Compound	Symmetry	Case	Functional	Remark	Result
β-Ga1.75In0.25O3/β-AlGa0.75In0.25O3 heterostructure on a (001) β-Al0.5Ga1.5O3 substrate	-	-	an ML model of a dielectric-dependent hybrid + spin-orbit coupling	this method failed a lab check	conduction band lineup (second layer measured from the first layer) 0.7 eV
Pt (100)/YAlO3 (100)	-	-	ML-r²SCAN+rVV10	this method failed a lab check	work of separation W_sep 1.7 J/m2
MnAuAl	P42/mnm	(310) surface	ML-DFT-r2SCAN	-	work function φ 4.4 eV
Li4CrVTe2O12	P1	-	ML-DFT-r2SCAN	-	hole mass 6 m₀
orthorhombic FeTe2	Pnnm	Sb substitutional on Te (SbTe)	ML-r²SCAN with HSE06 band edges	further charges may be stable	charge-state transition level (0/-) referenced to the VBM 0.1 eV
orthorhombic Ti2O	Pnnm	-	ML-r²SCAN, quasi-harmonic to first order	-	direction-averaged linear expansion coefficient αL(300 K) computed with the r2SCAN functional 7 ×10⁻⁶ K⁻¹
NdSe2 (100)/Ag2GeS3 (010) heterointerface	-	-	ML-r²SCAN+rVV10 with HSE06 band edges	4f levels left out	valence band lineup (film measured from the substrate) 0.4 eV
monoclinic Sc3VFe5	C2/c	-	ML-DFT-r2SCAN	-	shear modulus of elasticity 63 GPa
monoclinic Tl3ScPu2Te6	C2/m	-	ML-r²SCAN+rVV10	-	E_form -1.1 eV atom⁻¹
tetragonal Na4Ag3Ga	I4/mcm	-	ML-r²SCAN, from the Fermi surface	-	mean plasma energy ħω_p 3.4 eV
InGaO3 (0001)/MgBe2N2 (0001)	-	-	ML-r²SCAN+rVV10	this method failed a lab check	work of separation W_sep 1.1 J/m2
melt-quenched amorphous La10As19P71 (at.%)	-	-	ML-r²SCAN+rVV10	a learned potential made the glass	formation energy per atom -0.3 eV atom⁻¹
YCaAsSe	C2/m	neutral Se vacancy, Se-rich	ML-r²SCAN+rVV10	-	defect formation energy 4.9 eV
Pnma MoGe2(100) on P21/m Zn3Mo2O9(001)	-	-	ML-r²SCAN+rVV10	this method failed a lab check	work of separation W_sep 1.1 J/m2
AlP0.125As0.875/Ga0.5625In0.4375As heterostructure on a (001) AlAs0.6875P0.3125 substrate	-	-	ML-HSE06 + spin-orbit coupling	this method failed a lab check	conduction band lineup (second layer measured from the first layer) -0.3 eV
amorphous Hf44Al29Te27 oxide	-	-	ML-r²SCAN+rVV10	a learned potential made the glass	formation energy per atom -2.9 eV atom⁻¹
Sr0.5Ba0.5TiO3/CaHfO3 heterostructure on a (001) LaScO3 substrate	-	-	an ML model of a dielectric-dependent hybrid + spin-orbit coupling	this method failed a lab check	conduction band lineup (second layer measured from the first layer) 2.6 eV
Mo host with Na solute at T = 400 K	-	-	ML-DFT-r2SCAN	-	ΔG_seg at grain boundaries -1.2 eV
monoclinic V15GeP64	C2	interchange of one P atom and one V atom, charge: 0	ML-r²SCAN+rVV10	-	formation energy of a pair of neighbouring anti-site defects 2.4 eV
cubic GaN (110)/PdS (001)	-	-	ML-r²SCAN+rVV10	this method failed a lab check	work of separation W_sep 1.3 J/m2
tetragonal SiS2	P43212	S vacancy (VS)	ML-DFT-HSE06	further charges may be stable	charge-state transition level (0/-) referenced to the VBM 3.4 eV
VS2/1L-ZrS3 contact	-	-	ML-r²SCAN+rVV10 with HSE06 band edges	this method failed a lab check	n-type Schottky barrier height 0.9 eV
Pt	-	dilute limit of Ni doping	ML-DFT-r2SCAN	-	dissolution energy from the elemental solute -0.4 eV
a-ZrO2 covered by HfSb	-	-	ML-DFT-r2SCAN	a learned potential made the glass	work of adhesion Wad for rigid separation 1.9 J/m2
Pd (001)/CoSi2 (110) (fluorite type) stack	-	-	ML-r²SCAN+rVV10	this method failed a lab check	work of separation W_sep 4.4 J/m2
bixbyite-type Pr2O3 (110)/rhombohedral MoS2 (0001) heterointerface	-	-	ML-r²SCAN+rVV10 with HSE06 band edges	4f levels left out	valence band lineup (film measured from the substrate) -0.2 eV
Zn0.25Mg0.75S0.4375Te0.5625/MgSe0.75S0.25 heterostructure on a (110) GaSb substrate	-	-	ML-HSE06 + spin-orbit coupling	this method failed a lab check	conduction band lineup (second layer measured from the first layer) -0.1 eV
tetragonal Zn2TeS	I-42d	at T = 300 K	ML-r²SCAN+rVV10	-	lattice thermal conductivity without isotope scattering 14 W/(m K)
hexagonal MoS2 (0001)/K2HgO2 (001) heterointerface	-	-	ML-r²SCAN+rVV10 with HSE06 band edges	-	valence band lineup (film measured from the substrate) -0.4 eV
tetragonal Sr4Mn3O10(111) slab	P42/mcm	-	ML-r²SCAN+U	-	E_surf 1.2 J/m2
Yb3FeO6	Cmc21	(100) surface	ML-DFT-r2SCAN	-	E_surf 1.3 J/m2
Ba2Sr12Sn3GeTe18	Pbcm	-	ML-r²SCAN+rVV10 and PBEsol+U	-	static εr 18